Properties predicted by machine learning for possibly hypothetical materials:

ML-r2SCAN+U+rVV10 predicts that trigonal NiTlNaCl6 (P-31c) has a predicted band-gap energy (incl. SOC) of 2.50 eV. ML-r²SCAN gives orthorhombic ZrY2Pm (Cmcm) (remark: 4f levels left out) a predicted band-gap energy (incl. SOC) of 0.00 eV. ML-r2SCAN+rVV10 predicts that rhombohedral HgNa4Sb2 (R-3m) has a predicted band-gap energy (incl. SOC) of 0.77 eV. ML-HSE predicts that monoclinic Pd4Sr4S11 (Pm) has a predicted band-gap energy (incl. SOC) of 1.16 eV.